Within ML-r2SCAN, the (010) surface of KSnF5 [Cc] is found to have an ionization potential of 8.97 eV.